ML estimates

Compound, Symmetry, System, Theory, Remark, Result
K2NbMo7S16, Cc, -, ML-r²SCAN, -, electronic permittivity by r2SCAN 9
"Hf-La-Si-O-N glass (cation ratio Hf:La:Si = 60:31:9, N/(N+O) = 0.42)", -, -, ML-r2SCAN+rVV10, a learned potential made the glass, formation energy -2.8 eV/atom
CaCuZn2, Cmcm, (010) surface, ML-r2SCAN+rVV10, -, work function 2.7 eV
Cu7Si2Bi2Te10, P-31m, -, ML-r2SCAN+rVV10, -, hole mass 0.6 m_e
ScNi2 on Si(110), -, -, ML-r2SCAN with HSE06 band edges, this method failed a lab check, electron barrier 0.4 eV
SrAcMgO6As, "Pnma, orthorhombic", -, ML-r²SCAN, -, mean electron effective mass 0.5 electron masses
trirutile Fe2TeO6(110) surface, -, -, ML-r2SCAN+U, -, ionization potential 7.4 eV
InPdBa, "C2/m, monoclinic", -, ML-r²SCAN, -, formation energy -0.7 eV per atom
tetragonal CaHI(001) deposited on cubic Cs2TeCl6(111), -, -, ML-r2SCAN+rVV10, this method failed a lab check, work of separation 0.2 J/m²
AlGd2O5, "P3m1, trigonal", -, ML-r2SCAN+U, -, formation energy -3.4 eV per atom
CoNi2NaO4, "Cmmm, orthorhombic", -, ML-r2SCAN+U, -, mean electron effective mass 1.5 electron masses
"Si-Sc-B-O-N glass (cation ratio Si:Sc:B = 67:17:16, N/(N+O) = 0.24)", -, -, ML-r2SCAN+rVV10, a learned potential made the glass, formation energy -2.5 eV/atom